compound	space group	system	functional	remark	result
Co₂La₄Ca	P1̄	-	ML-r2SCAN	-	shear modulus 10.2 GPa
Al with Be in solid solution (550 K)	-	-	ML-r2SCAN	-	free energy of segregation to grain boundaries -0.38 eV
Ti₂SrO₅	Pnma	(100)-oriented surface, from the bulk band edges	ML-r2SCAN	-	ionization potential 5.42 eV
Zn₄Cu₂Ca₉O₁₄	C2/m	antisite Cu on the Zn sublattice (CuZn)	ML-r2SCAN with HSE06 band edges	further charges may be stable	transition level above valence band (0/-1) 2.28 eV
V5TiC6	C2/m	-	ML-r2SCAN	-	estimated band gap 0.00 eV
NbNi3P3	Amm2	-	ML-r2SCAN+rVV10	-	formation energy -0.63 eV per atom
Ir₁₆Si₉	Fm3̄m	(111)-oriented surface	ML-r2SCAN	-	surface energy 2.08 J/m²
fluorite CaF₂	-	H in an interstitial position (Hᵢ)	ML-HSE06	further charges may be stable	transition level above valence band (0/-1) 6.41 eV